{"compound": "(001) NbZr4C5 surface", "space_group": "C2/m, #12", "method": "an ML model of the study of adsorption in HSE06 (starting from r²SCAN's structures)", "H adsorption energy (HSE06) [eV]": -1.11}
{"compound": "(001) Sn5O10P2 surface", "space_group": "P-1, #2", "method": "ML-r²SCAN", "r2SCAN E_ad(NH3) [eV]": -0.73}
{"compound": "(0001) Ir3MnMg2 surface", "space_group": "P6_3/mmc, #194", "method": "an ML model of the study of adsorption in HSE06 (starting from r²SCAN's structures)", "energy of adsorption of CO from the Heyd–Scuseria–Ernzerhof (HSE06) functional [eV]": -2.48}
{"compound": "(411) S2B surface", "space_group": "I4/mcm, #140", "method": "ML-RPBE", "hydrogen adsorption energy calculated with the RPBE functional [eV]": 0.53}
{"compound": "(0001) RhHfB3 surface", "space_group": "R-3m, #166", "method": "ML-RPBE", "energy of adsorption of CO (GGA-RPBE) [eV]": -1.16}
{"compound": "(103) Pt9Ag3Zn3Sm surface", "space_group": "Immm, #71", "method": "ML-r²SCAN", "DFT-r2SCAN adsorption energy of atomic sulfur [eV]": -1.90}
{"compound": "(001) Sn2Ga4Cu3Ni8Ge2 surface", "space_group": "P1, #1", "method": "ML-r²SCAN", "DFT-r2SCAN adsorption energy of atomic hydrogen [eV]": -0.36}
{"compound": "(130) Al19Co5Ce3 surface", "space_group": "Cmcm, #63", "method": "ML-r²SCAN", "DFT-r2SCAN adsorption energy of atomic hydrogen [eV]": -0.80}
{"compound": "(001) HoZr3V6SiRu surface", "space_group": "Pnma, #62", "method": "ML-RPBE", "energy of adsorption of OOH (GGA-RPBE) [eV]": 1.67}
{"compound": "(10-10) AlMoVC surface", "space_group": "P-3m1, #164", "method": "an ML model of the study of adsorption in HSE06 (starting from r²SCAN+rVV10's structures)", "energy of adsorption of CO from the Heyd–Scuseria–Ernzerhof (HSE06) functional [eV]": -1.59}
{"compound": "(110) MnW2B2 surface", "space_group": "Cmmm, #65", "method": "ML-RPBE", "energy of adsorption of CH3 (GGA-RPBE) [eV]": 0.09}
{"compound": "(100) NiCo4Ti5 surface", "space_group": "P2/m, #10", "method": "ML-r²SCAN", "DFT-r2SCAN adsorption energy of atomic sulfur [eV]": -3.60}